Task: estimate the ML-r²SCAN result for BaSr2Mg6N6 (P-31m, trigonal).
Answer: low-frequency dielectric constant 20.1

Q: What does ML-r²SCANh give for ordered Ge0.5Si2.5As2 (C2/m, monoclinic)?
A: The low-frequency dielectric constant is 9.2.

Q: What does ML-r²SCAN give for ZnC4O9 (P-6c2, hexagonal)?
A: The low-frequency dielectric constant is 4.94.

Q: What does ML-r²SCANh give for Li6Si2Hg3GeO12 (P1, triclinic)?
A: The low-frequency dielectric constant is 9.7.

Task: estimate the ML-r²SCAN result for AgCrSnS3 (Cmcm, orthorhombic).
Answer: low-frequency dielectric constant 25.4

Q: What does ML-r²SCAN+U and HSE06 give for NiHf(BO3)2 (P-1, triclinic)?
A: The low-frequency dielectric constant is 10.5.

Task: estimate the ML-r²SCAN result for HPr2SbSe5 (P4/mbm, tetragonal).
Answer: low-frequency dielectric constant 33.5

Task: estimate the ML-r²SCAN and HSE06 result for CuMg8Al15O32 (R-3m, rhombohedral).
Answer: low-frequency dielectric constant 8.5

Task: estimate the ML-r²SCAN+U and HSE06 result for SmPuO3 (Pnma, orthorhombic).
Answer: low-frequency dielectric constant 24.2

Q: What does ML-r²SCAN give for FrAu(SeO4)2 (C2/m)?
A: The low-frequency dielectric constant is 6.7.

Task: estimate the ML-r²SCAN result for KOH·H2O (P21/c, monoclinic).
Answer: low-frequency dielectric constant 6.20

Q: What does ML-PBEsol give for GdTaO4 (C2/c, monoclinic)?
A: The low-frequency dielectric constant is 20.4.

Q: What does ML-r²SCAN and r²SCAN+rVV10 give for Rb2Te2 (P63/mmc, hexagonal)?
A: The low-frequency dielectric constant is 6.54.

Task: estimate the ML-r²SCAN+U and HSE06 result for Cu3Co(SeO3)4 (I41/a, tetragonal).
Answer: low-frequency dielectric constant 8.2

Q: What does ML-r²SCAN give for Ba3SrF8 (R3)?
A: The low-frequency dielectric constant is 8.5.

Task: estimate the ML-r²SCAN and r²SCAN+rVV10 result for anti-K2NiF4-type Ca4Bi2O.
Answer: low-frequency dielectric constant 23.1